compound & space group & functional & band gap E_g neglecting spin-orbit coupling (r2SCAN) [eV] \\
\hline
Y3O3BrF2 & P-3m1 & ML-DFT (r2SCAN) & 4.65 \\
SrZnPH & P4/nmm & ML-DFT (r2SCAN) & 1.15 \\
BaTi2O5 & Pbam & ML-DFT (r2SCAN) & 2.92 \\
Y2TeSe2 & R-3m & ML-DFT (r2SCAN) & 1.86 \\